crystal, symmetry, case, functional, remark, result
Pd2Ni4ZnAlBa2, "C2/m, monoclinic", -, ML-r2SCAN meta-GGA, -, Drude plasma energy ħΩ_p 2.7 eV
Y0.6P0.4O1.9/ML WSe2 heterojunction, -, -, ML-r²SCAN with hybrid band edges, a learned potential made the glass; this method failed a lab check, conduction-edge offset (Y0.6P0.4O1.9 relative to WSe2) 2.6 eV
Pt3Sn(111) on ZnWO4(010), -, -, ML-r²SCAN+rVV10 with HSE06 band edges, -, Schottky barrier to the conduction band 1.0 eV
ZnY3Si2, "Pnma, orthorhombic", -, ML-r2SCAN meta-GGA, -, Drude plasma energy ħΩ_p 1.8 eV
amorphous As28Si6S5Se61, -, -, ML-r²SCAN+D3, a learned potential made the glass, formation energy -0.1 eV per atom
K0.5Na0.5TaO3/PbZrO3 on LaScO3(001), -, -, an ML model of a dielectric-dependent hybrid with spin–orbit coupling, this method failed a lab check, valence band offset (K0.5Na0.5TaO3 relative to PbZrO3) -0.8 eV
amorphous Si78Sr12Al10 oxynitride with 5% N, -, -, ML-r²SCAN+rVV10, a learned potential made the glass, volumetric mass density 2.6 g/cm^3
NiMg2Te3, "Cc, monoclinic", -, ML-r2SCAN meta-GGA, -, static dielectric constant 10
amorphous Sc55In45 oxide, -, -, ML-r²SCAN+rVV10, a learned potential made the glass, volumetric mass density 5.3 g/cm^3
strontium thiogallate, "R-3m, rhombohedral", (10-11)-oriented surface, ML-r²SCAN+rVV10, -, ionization potential (IP) 5.5 eV
CuScTeS, "Cc, monoclinic", "(3 3 -1)-oriented surface, from the bulk band edges", ML-r2SCAN meta-GGA, -, ionization potential (IP) 5.1 eV
ZnTi3O, "Cmcm, orthorhombic", -, ML-r2SCAN meta-GGA, -, bulk resistivity at room temperature 45 μΩ-cm